Within ML-hybrid DFT (HSE06), Rb3SnCl6F6 (space group C2/c) is found to have an ε_inf of 2.32.
BaMg2V2O8 (space group R-3) was studied in ML-hybrid DFT (HSE06), where its ε_inf equals 3.41.
Within ML-hybrid DFT (HSE06), Ag2CrF8 (space group P-1) is found to have an ε_inf of 4.34.
KSrPO4 (potassium strontium phosphate) (space group P-1) was studied in ML-DFT (r2SCAN), where its ε_inf equals 2.57.